Machine-learning estimates, not calculations

| Crystal | Theory | Remark | Work of separation W_sep [J/m²] |
|---|---|---|---|
| film of tetragonal ZrS(001) on orthorhombic ZrPtGe(100) | ML-predicted r²SCAN+rVV10 | - | 2.01 |
| film of tetragonal In(001) on monoclinic Zn3Mo2O9(001) | ML-predicted r²SCAN+rVV10 | this method failed a lab check: work of separation | 0.47 |
| P6/mmm NbB2(10-11) on I4/mcm Hf2Si(101) | ML-predicted r²SCAN+rVV10 | - | 3.1 |
| film of cubic LaNi2(110) on orthorhombic Sb2Se3(100) | ML-predicted r²SCAN+rVV10 | this method failed a lab check: work of separation | 2.14 |
| Fm-3m Cu(100) on Pm-3n V3Sn(100) | ML-predicted r²SCAN+rVV10 | - | 3.27 |
| film of orthorhombic SiS2(010) on cubic Si(100) | ML-predicted r²SCAN+rVV10 | - | 0.27 |
| film of cubic Bi2Ru2O7(111) on hexagonal Co(0001) | ML-predicted r²SCAN+rVV10 | - | 2.44 |
| film of orthorhombic Pd3Te2(010) on tetragonal BaWO4(001) | ML-predicted r²SCAN+rVV10 | this method failed a lab check: work of separation | 0.56 |
| Ba(110) in contact with ζ-Fe2N-structured Mo2C(110) | ML-predicted r²SCAN+rVV10 | this method has passed no lab check, and failed one on pairs that react | 2.1 |
| film of hexagonal VB2(10-12) on tetragonal NbP(001) | ML-predicted r²SCAN+rVV10 | - | 4.23 |
| film of tetragonal Pd4Se(001) on cubic BaF2(111) | ML-predicted r²SCAN+rVV10 | this method failed a lab check: work of separation | 0.67 |
| Pm-3n V3Si(110) on Im-3 IrSb3(110) | ML-predicted r²SCAN+rVV10 | this method failed a lab check: work of separation | 3.44 |
| film of monoclinic TaSb2(20-1) on hexagonal CuI(11-20) | ML-predicted r²SCAN+rVV10 | this method failed a lab check: work of separation | 0.39 |
| film of cubic NdMg2(111) on monoclinic SrBiO3(011) | ML-predicted r²SCAN+rVV10 | this method failed a lab check: work of separation | 4.53 |
| P4/mbm YB4(001) on Fd-3m C(100) | ML-predicted r²SCAN+rVV10 | this method failed a lab check: work of separation | 3.69 |
| film of tetragonal WSi2(001) on cubic CoGa(110) | ML-predicted r²SCAN+rVV10 | - | 3.25 |
| Pd(111) on SiO2(111) (α-cristobalite structure) | ML-predicted r²SCAN+rVV10 | this method failed a lab check: a work of adhesion's change between two substrates | 0.78 |
| film of tetragonal CoSn2(101) on cubic Ge(100) | ML-predicted r²SCAN+rVV10 | this method failed a lab check: work of separation | 1.37 |
| film of cubic SrPd2(111) on cubic Na2Se(110) | ML-predicted r²SCAN+rVV10 | this method failed a lab check: work of separation | 0.87 |
| Pm-3m YbHg(110) on Fd-3m LaNi2(111) | ML-predicted r²SCAN+rVV10 | - | 1.91 |
| film of cubic CdF2(110) on orthorhombic GeSe(001) | ML-predicted r²SCAN+rVV10 | - | 0.41 |
| film of hexagonal Ta2AlC(0001) on hexagonal Ti(10-11) | ML-predicted r²SCAN+rVV10 | - | 5.25 |
| film of tetragonal TiGa3(001) on cubic Nb3Au(111) | ML-predicted r²SCAN+rVV10 | - | 3.43 |
| film of tetragonal Nb5Te4(110) on hexagonal Ru(10-10) | ML-predicted r²SCAN+rVV10 | - | 2.55 |